Estimated by a model fitted to DFT

{"formula": "cubic BaMoO3(110) deposited on tetragonal MgSiAs2(101)", "xc": "ML-predicted r2SCAN+rVV10", "remark": "this method failed a lab check: work of separation", "work of separation [J/m2]": 1.2}
{"formula": "TiSi2(010) [Cmcm] deposited on rhombohedral AgScO2(01-12)", "xc": "ML-predicted r2SCAN+rVV10", "remark": "this method failed a lab check: work of separation", "work of separation [J/m2]": 1.6}